1L-α-In2Se3 (tetrahedral In down) supported on Al(100) by ML-r2SCAN+rVV10 => unrelaxed separation energy per unit area 0.29 J m-2
1L-GaSe supported on Re(0001) by ML-r2SCAN+rVV10 => unrelaxed separation energy per unit area 1.00 J m-2